Properties predicted by machine learning for real and hypothetical materials (not simulated directly)

| Formula | Theory | Electron barrier height [eV] |
|---|---|---|
| TeO<sub>2</sub>(101) covered by Pd(111) | ML-r2SCAN+rVV10 with HSE06 band edges | 1.95 |
| NaTaO<sub>3</sub>(010) covered by Ti(0001) | ML-r2SCAN+rVV10 with HSE06 band edges | 0.07 |
| MgF<sub>2</sub>(101) covered by Au(001) | ML-r2SCAN+rVV10 with HSE06 band edges | 3.82 |
| AlN(11−20) covered by CoAl(110) | ML-r2SCAN+rVV10 with HSE06 band edges | 2.97 |
| baddeleyite-structured HfO<sub>2</sub>(001) covered by TiN(001) | ML-r2SCAN+rVV10 with HSE06 band edges | 1.23 |
| Au(111) on KCl(110) (rock salt structure) | ML-r2SCAN+rVV10 with HSE06 band edges | 3.59 |
| CdF<sub>2</sub>(111) covered by TiAl(101) | ML-r2SCAN+rVV10 with HSE06 band edges | 0.10 |
| MgTiO<sub>3</sub>(10−14) covered by CoAl(110) | ML-r2SCAN+rVV10 with HSE06 band edges | 1.06 |
| BaO(001) covered by Au(111) | ML-r2SCAN+rVV10 with HSE06 band edges | 2.56 |
| corundum-structured Al<sub>2</sub>O<sub>3</sub>(11−20) covered by Pd(001) | ML-r2SCAN+rVV10 with HSE06 band edges | 3.82 |
| BaO-terminated BaZrO<sub>3</sub>(001) covered by Ce(001) | ML-r2SCAN+rVV10 with HSE06 band edges | 0.41 |
| Cu3Au(111) on Sr2TiO4(001) (K2NiF4 structure) | ML-r2SCAN+rVV10 with HSE06 band edges | 1.04 |
| TiAl(101) on Y2Si2O7(110) (thortveitite structure) | ML-r2SCAN+rVV10 with HSE06 band edges | 1.82 |
| corundum-structured Ga<sub>2</sub>O<sub>3</sub>(0001) covered by Nb(110) | ML-r2SCAN+rVV10 with HSE06 band edges | 0.69 |
| rutile-structured SiO<sub>2</sub>(110) covered by Hf(0001) | ML-r2SCAN+rVV10 with HSE06 band edges | 3.30 |
| LaAlO<sub>3</sub>(10−14) covered by Rh(001) | ML-r2SCAN+rVV10 with HSE06 band edges | 2.05 |